Estimates, from a fitted model

# ML-estimated shear modulus μ [GPa]; ML-estimated Vickers hardness [GPa]; ML-estimated mean atomic volume [Å³]
C1 Mo3 Pd1 Sn1 (P63/mmc), 76 5.3 14.5
SiN0.3C0.717B0.015, 158 25 10.7
Sm0.6Cd0.4 (P63/mmc), 21.9 1.5 29
Mn1 Ti1 V1, 57 6.9 14.2
Ag4 Ge3, 24.2 2.7 18.1
Mn2.43Fe0.4324Sn0.0376Ca0.12Al1.98Si3O12, 96 14 9.9
NaCr3I10, 8.8 1.2 34
V3Zn3C, 92 6.6 12.8
Ga2 Mn3 O12 Si3, 84 12 10.2
Fe2 Nb1 Sn1, 78 6.9 14.4
Br1 H8 N4 Ta1, 12.1 1.5 11.0
Zr2.03Ni2Sn0.97, 66 10 17.1
Ho3 I2 Na7 O7, 29.5 2.3 17.7
Br4 Te1, 5.6 0.59 35
Ti0.885As0.1075P0.0045O0.0018, 62 6.5 16.9
In1 N3 Zr4 (P63/mmc), 99 3.1 14.5
Cr1 Ir1 Ni1, 129 3.4 12.5
Ca1 Co3 Ge3 O10, 61 8 11.2
Ce2 F4 S1 (R-3m), 42.0 4.4 15.9
GeV (Pm-3m), 91 6.7 14.5
Br15 Ir2 O15 (Pm-3m), 7.8 1.5 23
Ba1 Cd1 O6 Si2, 43.6 6.3 13.6
KRb3F4, 13.9 0.38 22
C2 Si1 Zr3, 123 5.5 14.8